{"formula": "CrS6F2", "sg": "C2/m", "xc": "ML-r²SCAN+rVV10", "elastic modulus c13 [GPa]": 15}
{"formula": "Mn2SiO5", "sg": "I41/a", "case": "(112) facet, from the bulk band edges", "xc": "ML-r2SCAN", "CBM depth below vacuum [eV]": 5.64}
{"formula": "Ni3Hg2O8", "sg": "C2/m", "xc": "ML-r²SCAN+U shifted to the HSE06 gap", "589 nm refractive index": 3.45}
{"formula": "GaTlCl5", "sg": "P-1", "xc": "ML-r²SCAN+rVV10 shifted to the HSE06 gap", "589 nm refractive index": 1.90}